Surrogate-model predictions

crystal & method & remark & ideal work of separation [J m-2] \\
\hline
Pm-3n Mo3Ga(111) on R-3m BaSiF6(11-20) & surrogate r2SCAN+rVV10 & this method failed a lab check: work of separation & 0.59 \\
Fe$_2$B (101)/AlGaN$_2$ (010) [wurtzite (10-10)] & surrogate r2SCAN+rVV10 & this method failed a lab check: work of separation & 2.35 \\
YPt$_2$ (110)/TmIn$_3$ (110) & surrogate r2SCAN+rVV10 & - & 2.97 \\
OsP$_2$ (101)/PbZrO$_3$ (001) & surrogate r2SCAN+rVV10 & - & 1.44 \\
LaPb$_3$ (100)/monoclinic BiVO$_4$ (010) & surrogate r2SCAN+rVV10 & this method failed a lab check: work of separation & 1.55 \\
scheelite-type HfGeO$_4$ (112)/Sr (111) interface & surrogate r2SCAN+rVV10 & this method failed a lab check: a work of adhesion's change between two substrates & 2.47 \\
Fd-3m YNi2(100) on Fm-3m Al(110) & surrogate r2SCAN+rVV10 & - & 3.5 \\
Im-3m Ta(100) on F-43m ScPdSb(100) & surrogate r2SCAN+rVV10 & this method failed a lab check: work of separation & 2.69 \\
Y$_6$WO$_{12}$ (10$\bar{1}$1)/Mg$_2$Sn (111) & surrogate r2SCAN+rVV10 & - & 1.55 \\
Mg (10$\bar{1}$0)/trigonal SiO$_2$ (10$\bar{1}$0) & surrogate r2SCAN+rVV10 & this method failed a lab check: work of separation & 2.81 \\
Ti$_3$InN (111)/K$_3$Bi (0001) & surrogate r2SCAN+rVV10 & this method failed a lab check: work of separation & 0.86 \\
P4/mbm RbAlF4(100) on I4/mcm RbN3(101) & surrogate r2SCAN+rVV10 & - & 0.56 \\
SrHg (111)/Ni$_3$Ge (111) & surrogate r2SCAN+rVV10 & - & 2.01 \\
Cu3Au(111) on B-ended TiB2(0001) (aluminium diboride structure) & surrogate r2SCAN+rVV10 & this method has passed no lab check, and failed one on pairs that react & 3.63 \\
KNbO$_3$ (100)/NaBr (110) & surrogate r2SCAN+rVV10 & - & 0.32 \\
MgMoN$_2$ (10$\bar{1}$0)/BiOCl (001) & surrogate r2SCAN+rVV10 & - & 0.66 \\
CuAl2-type Ta$_2$Si (112)/Nb (110) interface & surrogate r2SCAN+rVV10 & this method has passed no lab check, and failed one on pairs that react & 4.38 \\
FeNi (100)/AgInSe$_2$ (110) & surrogate r2SCAN+rVV10 & this method failed a lab check: work of separation & 1.84 \\
FeNi$_3$ (100)/Mo$_3$Ge (100) & surrogate r2SCAN+rVV10 & - & 4.94 \\
rutile-type OsO$_2$ (110)/Rh (111) interface & surrogate r2SCAN+rVV10 & this method has passed no lab check, and failed one on pairs that react & 2.33 \\
Ta$_4$N$_5$ (001)/HgCdO$_2$ (11$\bar{1}$) & surrogate r2SCAN+rVV10 & this method failed a lab check: work of separation & 3.36 \\
CaPtO$_3$ (010)/Cu$_3$AsS$_4$ (110) & surrogate r2SCAN+rVV10 & - & 1.19 \\
Fddd Ag2SO4(001) on P63/mmc MgMoN2(0001) & surrogate r2SCAN+rVV10 & - & 1.89 \\
TmTl (111)/Nb$_2$GaC (0001) & surrogate r2SCAN+rVV10 & - & 3.08 \\